This document contains no calculations or measurements, only machine-learned estimates of what each named method would give. Some random noise has been added.

At the estimated r2SCAN level, the impurity-modified work of separation for a film of Y(0001) on Mo-ended Mo2B(001) (CuAl2 structure) with 3.3 atoms/nm² of H at the interface (remark: not checked against measurements) is 2.8 J/m2.
Estimated r2SCAN | Pt(001) deposited over O at 1.06 monolayer coverage on rock salt-type KCl(110) (remark: not checked against measurements) | relaxed work of separation | 0.3 J/m2
Result for an interface holding a sheet density of 9.8e14 O atoms per cm² between TiN(001) and MoSi2(001) (molybdenum disilicide structure) (remark: not checked against measurements), estimated r2SCAN level, relaxed separation energy per unit area: 2.2 J/m².
Density functional theory with estimated r2SCAN puts the relaxed work of separation (cost per unit area of detaching the film, with the impurity on the more favourable face) for Cu(111) in contact with baddeleyite-type HfO2(111) across an interface containing H at a coverage of 0.67 ML (remark: not checked against measurements) at about 0.3 J/m².
